Formula & Symmetry & Case & Functional & Electron work function [eV] \\
\hline
Pt5Co4 & I4/mmm & (109) surface & ML-r2SCAN & 5.17 \\